Estimates, from a fitted model

Columns: ML-estimated band gap [eV]; ML-estimated isotropic shear modulus [gigapascals]; ML-estimated atomic volume [Å³]; ML-estimated point of fusion [K]; ML-estimated ΔH_f [eV per atom]
HgBrCl$_{0.5}$F$_{0.5}$ is 3.06, 9, 26.1, 544, -0.85
CdGeS3 is 2.80, 18, 22.7, 1045, -0.61
YAu4P12 is 0.75, 45, 18.89, 1209, -0.29
Ge0.4O0.6 is 3.73, 29, 13.93, 996, -1.78
CaSe$_{0.04}$S$_{0.96}$ is 4.43, 42, 23.2, 2622, -2.48
Ni$_2$Bi$_6$O$_{11}$ is 2.34, 35, 14.79, 1242, -1.23
Ag$_2$GaAlTe$_{2.8}$S$_{1.2}$ is 1.99, 18, 26.8, 1072, -0.49
K$_3$Er(PO$_4$)$_2$ is 7.43, 31, 14.62, 1589, -2.94
RbCd$_{0.41}$Pb$_{0.59}$I$_3$ is 2.30, 7.2, 42.3, 714, -1.05
EuBiO$_3$ is 2.55, 49, 15.19, 1710, -2.44
Hg2SiSe4 is 1.61, 18, 25.6, 980, -0.38
Cu$_{0.14}$In$_{0.86}$Cr$_2$Se$_4$ is 0.98, 26, 22.0, 1331, -0.67
tetragonal K$_2$Cs$_2$Cl$_6$ (I4/m) is 3.29, 5.1, 34.2, 641, -1.90
TlBi$_2$S$_4$Cl is 1.28, 18, 25.4, 938, -0.48
LuNbWO$_7$ is 3.37, 62, 12.52, 1804, -2.88
MgGe$_2$Pb$_2$I$_2$O$_{12}$ is 3.73, 29, 14.88, 1067, -1.37
CaH5C7NO5 is 3.81, 12, 10.28, 627, -0.72
Cu$_3$PrAlS$_6$ is 1.62, 29, 19.12, 1298, -1.05
ZrLiCuS$_3$ is 1.54, 28, 18.09, 1278, -1.40
K2ZrCu2S4 is 1.94, 23, 21.8, 1370, -1.28
LiYW1.84Mo0.16O8 is 4.09, 41, 12.15, 1508, -2.67
Zn0.83S0.85Ga0.17P0.15 is 2.77, 35, 19.88, 1625, -0.94
Rh$_2$SO$_2$ is 1.25, 77, 12.14, 1563, -0.82
KEuSiO$_4$ is 3.36, 39, 14.21, 1651, -3.13